## a-(SiO2)0.851(Ta2O5)0.092(Al2O3)0.057
an ML model of a learned potential results
mass density: 2.98 g cm⁻³

## amorphous Si92Sc8 oxynitride with 35% N
an ML model of a learned potential results
mass density: 2.66 g cm⁻³

## amorphous Ge$_{0.57}$Si$_{0.08}$As$_{0.35}$
an ML model of a learned potential results
mass density: 4.74 g cm⁻³

## amorphous La$_{0.7}$Ta$_{0.24}$Si$_{0.06}$O$_{1.77}$
an ML model of a learned potential results
mass density: 6.09 g cm⁻³

## amorphous SiSrO$_{x}$N$_{y}$ (Si:Sr = 90:10, O:N = 63:37)
an ML model of a learned potential results
mass density: 2.81 g cm⁻³

## amorphous Y$_{0.48}$Si$_{0.47}$La$_{0.05}$O$_{1.735}$
an ML model of a learned potential results
mass density: 4.04 g cm⁻³

## amorphous Si96Y4 oxide
an ML model of a learned potential results
mass density: 2.28 g cm⁻³

## amorphous Al$_{0.64}$Te$_{0.36}$O$_{1.68}$
an ML model of a learned potential results
mass density: 3.81 g cm⁻³

## amorphous Mg$_{0.42}$Ga$_{0.3}$Sc$_{0.16}$Si$_{0.12}$O$_{1.35}$
an ML model of a learned potential results
mass density: 3.48 g cm⁻³

## amorphous Si$_{0.46}$Y$_{0.36}$Mg$_{0.11}$La$_{0.07}$O$_{1.675}$
an ML model of a learned potential results
mass density: 3.88 g cm⁻³

## amorphous Si87Sc13 oxynitride with 40% N
an ML model of a learned potential results
mass density: 2.76 g cm⁻³

## amorphous SiMgO$_{x}$N$_{y}$ (Si:Mg = 55:45, O:N = 64:36)
an ML model of a learned potential results
mass density: 2.78 g cm⁻³

## amorphous Si$_{0.49}$Sc$_{0.31}$Ta$_{0.2}$O$_{1.945}$
an ML model of a learned potential results
mass density: 3.78 g cm⁻³

## amorphous SiSrTiO$_{x}$N$_{y}$ (Si:Sr:Ti = 78:14:8, O:N = 78:22)
an ML model of a learned potential results
mass density: 2.84 g cm⁻³

## amorphous Sn$_{0.27}$Ge$_{0.19}$Sb$_{0.3}$Te$_{0.24}$
an ML model of a learned potential results
mass density: 5.78 g cm⁻³

## amorphous Al$_{0.6}$Mg$_{0.4}$O$_{1.3}$
an ML model of a learned potential results
mass density: 2.87 g cm⁻³